# Machine-learning estimates for possibly hypothetical materials (not calculations)

We ran ML-DFT-r2SCAN on glassy 74.2TiO2–13.8Y2O3–11.9Ta2O5 (mol%) (remark: a learned potential made the glass) and found that its ε(0) is 25.5.
When Mg3Ti16Al8Ag9 (Amm2) is calculated with ML-DFT-r2SCAN, the formation energy is -0.18 eV atom⁻¹.
We ran ML-DFT-r2SCAN on a-Co67Si23Ta10 (remark: a learned potential made the glass) and found that its formation energy relative to the pure elements is -0.14 eV atom⁻¹.
When Ti4SrBa3O12 (I4mm, tetragonal) is calculated with ML-GW (G0W0@r2SCAN), the estimated band-gap energy is 3.64 eV.
We ran ML-r2SCAN+rVV10 on NiMgHOF4 (P1, triclinic) and found that its formation energy is -2.44 eV atom⁻¹.
We ran ML-r2SCAN+rVV10 on the (101) surface of Na3GeTe3 (P-1) and found that its E_surf is 0.30 J/m².
We ran ML-r2SCAN+rVV10 on Sb6H4S4 (P21/c, monoclinic) and found that its formation energy is -0.10 eV atom⁻¹.
When MgCuNaTe2 (P3m1, trigonal) (at 300 kelvin) is calculated with ML-DFT-r2SCAN, the isotope-pure lattice thermal conductivity (LTC) is 1.07 W/(m·K).
We ran ML-DFT-r2SCAN on PaLaO4 (I41/amd, tetragonal) and found that its electron effective mass m* is 3.9 m_0.
When Ni4CoSb4S(0001) (P3m1, trigonal) is calculated with an ML model of the study of adsorption in HSE06 (starting from r2SCAN's structures), the HSE06 ΔE_ads(F) is 0.42 eV.
When P3121 BiPO4(10-10) on Pm-3m Mg3NF3(100) is calculated with ML-r2SCAN+rVV10 with HSE06 band edges, the valence band lineup (BiPO4 measured from Mg3NF3) is -1.56 eV.
When AlNb on an a-SiO2 substrate is calculated with ML-DFT-r2SCAN (remark: a learned potential made the glass; this method failed a lab check), the effective metal work function is 4.00 eV.
We ran ML-r2SCAN+rVV10 on a neutral vacant Ni site in Te2NiSb (Pnma, orthorhombic) (μ_Ni at the Ni-rich limit) and found that its E_f is 0.74 eV.
We ran ML-DFT-r2SCAN on Al2Ca2SrN4 (Cm, monoclinic) (remark: without LO-TO splitting) and found that its highest phonon wavenumber at q = 0 (without LO–TO splitting) is 749 1/cm.
When SnTlRbS3 (C2/m, monoclinic) is calculated with ML-r2SCAN+rVV10, without spin-orbit coupling, over all directions, the electron effective mass m* is 0.90 m_0.
When ZnCa3Te4(331) (P-43m, cubic) (from the bulk band edges) is calculated with ML-DFT-HSE06, the IP is 5.81 eV.
We ran ML-DFT-r2SCAN on Li7Ir3 (C2/m) and found that its estimated band-gap energy is 0.00 eV.
When SrPtCu2 (R3m) is calculated with ML-DFT-r2SCAN, the shear modulus G is 30.4 GPa.
When IrV on amorphous HfSiO4 is calculated with ML-DFT-r2SCAN (remark: a learned potential made the glass), the ideal work of separation with unrelaxed surfaces is 1.88 J/m².
We ran ML-r2SCAN+U on MnSi2O6 (P42/mnm, tetragonal) and found that its hole effective mass mp* is 1.52 m_0.
We ran an ML model of a learned potential on amorphous Ga16As11Sb5Te56S12 and found that its density (d) is 5.21 g/cc.
We ran ML-DD-RSH-CAM on Si on Ga's site in GaSc7O12 (R-3) (remark: further charges may be stable) and found that its trap level Et − Ev (1+/0) is 6.37 eV.
We ran ML-r2SCAN on a learned potential's paths on Si diffusion via vacancies in NiNdSi2 (Cmcm, orthorhombic) (path: the easiest) and found that its barrier height for migration is 1.50 eV.
We ran ML-r2SCAN+U on Co3In2Al2Li2F20 (C2/m, monoclinic) and found that its incompressibility is 84 GPa.